Surrogate-model predictions

We ran ML-predicted r²SCAN+rVV10 on a PdSb<sub>2</sub>(110) [Pa-3]/PtSe<sub>2</sub>(0001) [P-3m1] junction and found that its interfacial work of separation is 0.7 J m-2.
When a HfMo<sub>2</sub>(110) [Fd-3m]/CdF<sub>2</sub>(110) [Fm-3m] junction is calculated with ML-predicted r²SCAN+rVV10 (remark: this method failed a lab check: work of separation), the interfacial work of separation is 3.05 J m-2.
We ran ML-predicted r²SCAN+rVV10 on an Au(111) [Fm-3m]/V<sub>3</sub>Sb(110) [Pm-3n] junction and found that its interfacial work of separation is 3.94 J m-2.
We ran ML-predicted r²SCAN+rVV10 on a LaNi<sub>2</sub>(111) [Fd-3m]/HfGe<sub>2</sub>(010) [Cmcm] junction and found that its interfacial work of separation is 2.72 J m-2.
We ran ML-predicted r²SCAN+rVV10 on a LiAlSi(110) [F-43m]/RbAu(110) [Pm-3m] junction and found that its interfacial work of separation is 0.97 J m-2.
We ran ML-predicted r²SCAN+rVV10 on an Au(110) [Fm-3m]/Zr<sub>2</sub>Ni(110) [I4/mcm] junction and found that its interfacial work of separation is 3.89 J m-2.
When a PdCoO<sub>2</sub>(0001) [R-3m]/Mg<sub>2</sub>V<sub>2</sub>O<sub>7</sub>(001) [P-1] junction is calculated with ML-predicted r²SCAN+rVV10 (remark: this method failed a lab check: work of separation), the interfacial work of separation is 1.81 J m-2.
We ran ML-predicted r²SCAN+rVV10 on a La<sub>2</sub>GeI<sub>2</sub>(0001) [R-3m]/PtS(110) [P4<sub>2</sub>/mmc] junction and found that its interfacial work of separation is 0.28 J m-2.
We ran ML-predicted r²SCAN+rVV10 on a Cu(111) [Fm-3m]/HoS(100) [Fm-3m] junction and found that its interfacial work of separation is 1.71 J m-2.
We ran ML-predicted r²SCAN+rVV10 on a HfSi(001) [Pnma]/VB(111) [Cmcm] junction and found that its interfacial work of separation is 3.3 J m-2.
When Fd-3m ZrW2(110) on Fm-3m ScB12(110) is calculated with ML-predicted r²SCAN+rVV10, the interfacial work of separation is 6.69 J m-2.
When a Ta<sub>2</sub>Se(001) [P4/nmm]/LaOBr(001) [P4/nmm] junction is calculated with ML-predicted r²SCAN+rVV10 (remark: this method failed a lab check: work of separation), the interfacial work of separation is 0.26 J m-2.
When a K<sub>3</sub>OI(110) [Pm-3m]/B<sub>6</sub>P(10-11) [R-3m] junction is calculated with ML-predicted r²SCAN+rVV10, the interfacial work of separation is 0.43 J m-2.
When an YCo<sub>5</sub>(0001) [P6/mmm]/NbAs<sub>2</sub>(001) [C2/m] junction is calculated with ML-predicted r²SCAN+rVV10, the interfacial work of separation is 3.55 J m-2.
We ran ML-predicted r²SCAN+rVV10 on Cr(110) on BiOCl(001) (matlockite structure) (remark: this method failed a lab check: a work of adhesion's change between two substrates) and found that its interfacial work of separation is 1.22 J m-2.
We ran ML-predicted r²SCAN+rVV10 on HfO<sub>2</sub>(110) (polar orthorhombic hafnia type) with a CoAl(110) overlayer (remark: this method failed a lab check: a work of adhesion's change between two substrates) and found that its interfacial work of separation is 1.84 J m-2.